Values estimated by a neural network for possibly hypothetical materials (not simulated directly).

TiNi/CdS(0001) Schottky contact
functional: ML-DFT (r2SCAN)
γ_int: -0.79 J/m^2

Rh2Sb/Si(001) Schottky contact
functional: ML-DFT (r2SCAN)
γ_int: -0.77 J/m^2

CuS/β-Ga2O3(-201) Schottky contact
functional: ML-DFT (r2SCAN)
γ_int: 1.48 J/m^2

Ta5Sb4 on CdSe(0001)
functional: ML-DFT (r2SCAN)
γ_int: 0.54 J/m^2

Sc2Pt/GaAs(001) Schottky contact
functional: ML-DFT (r2SCAN)
γ_int: -0.45 J/m^2

YPt3/3C-SiC(110) Schottky contact
functional: ML-DFT (r2SCAN)
γ_int: 1.41 J/m^2

TaV2/ZnTe(110) Schottky contact
functional: ML-DFT (r2SCAN)
γ_int: 0.79 J/m^2

Sc5Sn3/AlAs(110) Schottky contact
functional: ML-DFT (r2SCAN)
γ_int: -0.24 J/m^2

TaNi3 on Ga2AsSb(001)
functional: ML-DFT (r2SCAN)
γ_int: 0.92 J/m^2

NbPtSi/SiGe(001) Schottky contact
functional: ML-DFT (r2SCAN)
γ_int: 1.14 J/m^2

LaSi/AlAs(001) Schottky contact
functional: ML-DFT (r2SCAN)
γ_int: -0.39 J/m^2

VPd2/AlGaAs2(001) Schottky contact
functional: ML-DFT (r2SCAN)
γ_int: 0.37 J/m^2

Ta2B/InP(110) Schottky contact
functional: ML-DFT (r2SCAN)
γ_int: 1.05 J/m^2

Er3Si5/GaSb(110) Schottky contact
functional: ML-DFT (r2SCAN)
γ_int: 0.15 J/m^2

RhGe/4H-SiC(000-1) Schottky contact
functional: ML-DFT (r2SCAN)
γ_int: 1.40 J/m^2

PdCu3/InAs(001) Schottky contact
functional: ML-DFT (r2SCAN)
γ_int: 0.70 J/m^2

Ni2P on CdSe(10-10)
functional: ML-DFT (r2SCAN)
γ_int: 0.97 J/m^2

Ni4B3/AlGaN2(10-10) Schottky contact
functional: ML-DFT (r2SCAN)
γ_int: 1.77 J/m^2

ScRh on AlGaN2(10-10)
functional: ML-DFT (r2SCAN)
γ_int: 0.30 J/m^2

TiCo2/ZnSe(110) Schottky contact
functional: ML-DFT (r2SCAN)
γ_int: 0.96 J/m^2

Hf/AlGaN2(10-10) Schottky contact
functional: ML-DFT (r2SCAN)
γ_int: -2.17 J/m^2

ScAl3 on AlGaSb2(110)
functional: ML-DFT (r2SCAN)
γ_int: 0.87 J/m^2

Nb3Au2/CdSe(0001) Schottky contact
functional: ML-DFT (r2SCAN)
γ_int: 0.31 J/m^2

RuAl/Si(001) Schottky contact, with Li segregated at the interface
functional: ML-DFT (r2SCAN)
γ_int: 0.10 J/m^2